# Predictions of a model fitted to DFT for possibly hypothetical materials (not simulated directly)

TiSr/a-Al2O3 interface | ML-DFT (r2SCAN) (remark: a learned potential made the glass) | rigid work of separation: 2.62 J/m²
crystalline Cu3Ni on amorphous Al2O3 with 4.5 O/nm² between them | ML-DFT (r2SCAN) (remark: a learned potential made the glass) | rigid work of separation: 2.09 J/m²
TiSi on amorphous HfSiO4 | ML-DFT (r2SCAN) (remark: a learned potential made the glass) | rigid work of separation: 1.49 J/m²
Mg3La on amorphous HfSiO4 | ML-DFT (r2SCAN) (remark: a learned potential made the glass) | rigid work of separation: 1.87 J/m²
Ni3Mn on amorphous ZrO2 | ML-DFT (r2SCAN) (remark: a learned potential made the glass) | rigid work of separation: 1.88 J/m²
ZrPt/a-Al2O3 interface | ML-DFT (r2SCAN) (remark: a learned potential made the glass) | rigid work of separation: 2.86 J/m²
PdW/a-ZrO2 interface | ML-DFT (r2SCAN) (remark: a learned potential made the glass) | rigid work of separation: 1.67 J/m²
Ti3Hf on amorphous ZrO2 | ML-DFT (r2SCAN) (remark: a learned potential made the glass) | rigid work of separation: 4.66 J/m²
crystalline Zr3MoN4/a-Al2O3 interface, with 4.5 O/nm² at the interface | ML-DFT (r2SCAN) (remark: a learned potential made the glass) | rigid work of separation: 4.41 J/m²
crystalline Nb3Ru/a-ZrO2 interface | ML-DFT (r2SCAN) (remark: a learned potential made the glass) | rigid work of separation: 3.33 J/m²
Mo3Pb on amorphous Al2O3 | ML-DFT (r2SCAN) (remark: a learned potential made the glass) | rigid work of separation: 0.49 J/m²
Si3Fe/a-Al2O3 interface | ML-DFT (r2SCAN) (remark: a learned potential made the glass) | rigid work of separation: 1.27 J/m²
GaMg/a-HfO2 interface | ML-DFT (r2SCAN) (remark: a learned potential made the glass) | rigid work of separation: 1.92 J/m²
crystalline MoTa/a-HfO2 interface | ML-DFT (r2SCAN) (remark: a learned potential made the glass) | rigid work of separation: 2.89 J/m²
crystalline Mo3WN4/a-ZrO2 interface | ML-DFT (r2SCAN) (remark: a learned potential made the glass) | rigid work of separation: 2.41 J/m²
crystalline TiN on amorphous HfO2 | ML-DFT (r2SCAN) (remark: a learned potential made the glass) | rigid work of separation: 1.80 J/m²